Estimates, from a fitted model

For each compound: ML-estimated dielectric constant; ML-estimated energy gap [eV]; ML-estimated linear thermal expansion coefficient [10⁻⁶/K]; ML-estimated enthalpy of formation [eV/atom]
Na5B17O28 5.2, 6.01, 19.3, -2.6
PtN0.06O1.94 13.6, 1.42, 5.6, -0.53
Os2PbCl10 6.5, 1.47, 24.8, -0.74
Ba3FePtO6 15.5, 1.72, 11.7, -2.3
scandium iodide 7.4, 2.76, 24.7, -1.4
Bi2Te2O7 26.1, 3.10, 14.1, -1.2
SrH3PO5 7.3, 7.21, 19.1, -2.2
Sr2PdS2O8 7.1, 2.63, 13.9, -2.2